Estimated by a model fitted to DFT

crystal  space group  system  functional  remark  result
CuAu-type InGaAs₂  -  cadmium-lanthanum pair (CdIn–LaGa), alloy in an ordered configuration  ML-HSE06  shallow levels aren't counted  transition level above valence band (0/-1) 0.12 eV
CdTe  F-43m  B migration by the interstitial mechanism, zinc-blende, charge -1  ML-predicted HSE06  -  migration barrier 0.9 eV
θ-Al₂O₃  -  iron interstitial migration, q=0  surrogate HSE06  -  migration barrier 0.14 eV
cubic diamond (C)  -  arsenic-palladium pair (AsC–PdC)  surrogate HSE06  -  binding energy (positive if they attract) (As_C(+1) + Pd_C(-2) → As_C–Pd_C(-1)) 3.2 eV
wurtzite ZnO  P63mc  Nb on Zn's site next to P on Zn's site  ML-estimated HSE06  -  binding energy (positive if they attract) (between neutral defects) -0.12 eV
wurtzite GaN  No. 186  magnesium-oxygen pair (Mg_Ga–Oᵢ)  ML-predicted HSE06  -  binding energy (positive if they attract) (Fermi level at the conduction band's bottom) -0.62 eV
β-Si₃N₄  -  sodium-tin pair (NaSi–SnSi)  estimated HSE06  -  binding energy (positive if they attract) (Na_Si(-1) + Sn_Si(0) → Na_Si–Sn_Si(-1)) 0.45 eV
m-HfO₂  -  sodium-beryllium pair (Na_Hf–Beᵢ)  ML-estimated HSE06  shallow levels aren't counted  transition level above valence band (+2/+1) 0.31 eV
tetragonal SnO  -  palladium interstitial migration, q=+2  estimated r²SCAN  -  migration barrier 0.92 eV
monoclinic ZrO₂  -  nitrogen interstitial migration, q=-1  estimated r²SCAN  -  migration barrier 2.01 eV
rhombohedral LaAlO₃  -  germanium interstitial migration, q=+2  ML-r²SCAN  -  migration barrier 1.52 eV
GaSb  F-43m  Ru migration by the interstitial mechanism, zinc-blende, charge +2  estimated HSE06  -  migration barrier 1.03 eV